Rough figures, taken from calculations and perturbed at random.

For the Ge/Si(110) heterostructure with an interfacial Ge or Si atom replaced by Be (1.59×10¹⁴ cm⁻²), approximate r2SCAN gives the energy with respect to the main interfacial site when replacing Si in the silicon interior as about 1.1 eV.
Question: For the Br interstitial at the interface between Ge and the Si(111) substrate (1.95×10¹⁴ cm⁻²) (remark: another sort of site lies lower), what is the site energy w.r.t. the main interface site (substitutional, 1st Ge atomic layer) in approximate r2SCAN? Answer: about -0.74 eV.
Based on approximate r2SCAN, the energy of the Sb-site substitutional defect in the first atomic layer on the GaSb side, relative to the primary interface site for Se substituting for Sb at the InAs/GaSb(001) heterointerface (1.33×10¹⁴ cm⁻²) is estimated at about 0.02 eV.
With approximate r2SCAN, the E(interstitial in GaP bulk) − E(main interface site) for the GaP/Si(001) heterojunction with F incorporated interstitially at the interface (1.69×10¹⁴ cm⁻²) is about 0.56 eV.
Method: approximate r2SCAN; property: energy with respect to the main interfacial site when replacing Ge in the germanium interior; structure: the GaAs/Ge(001) heterojunction with Te replacing an interfacial Ge atom (1.55×10¹⁴ cm⁻²); value: 0.24 eV.
We report the approximate HSE06 E(interstitial in Si0.5Ge0.5 bulk) − E(main interface site) for H as an interstitial at the interface of Si0.5Ge0.5 on Ge(001) (1.55×10¹⁴ per cm²) (remark: the alloy is an ordered stand-in) as 0.0 eV.
[approximate r2SCAN] The energy change on moving the dopant from the main interface site to the Ge lattice site in the seventh atomic layer on the Ge side for the GaAs/Ge(001) heterojunction with P replacing an interfacial Ge atom (1.55×10¹⁴ cm⁻²) is 0.20 eV.
For reference, the approximate r2SCAN E(Si site, bulk Si0.75Ge0.25) − E(main interface site) for Tl in place of Ge or Si at the interface of Si0.75Ge0.25 on Si(001) (1.69×10¹⁴ per cm²) (remark: the alloy is an ordered stand-in) is -0.03 eV.
For Te in place of Ge or Si at the interface of Ge on Si(110) (1.59×10¹⁴ per cm²), approximate r2SCAN gives the energy with respect to the main interfacial site when replacing Ge in the germanium interior as about 0.02 eV.
[approximate r2SCAN] The E(Ga site, bulk In0.5Ga0.5As) − E(main interface site) for Mg in place of Ga or In at the interface of In0.5Ga0.5As on InP(001) (1.43×10¹⁴ per cm²) is -0.07 eV.
Approximate r2SCAN | substitutional Fe on the Ga or In site at the In0.5Ga0.5P/GaAs(001) heterointerface (1.56×10¹⁴ cm⁻²) | energy of the Ga-site substitutional defect in the first atomic layer on the In0.5Ga0.5P side, relative to the primary interface site | about -0.1 eV
Approximate r2SCAN | O as an interstitial at the interface of Ge on Si(001) (1.69×10¹⁴ per cm²) (remark: a nearly equal site gives another shift) | energy of the interstitial configuration at the interface, measured from the primary interface site | about 0.0 eV
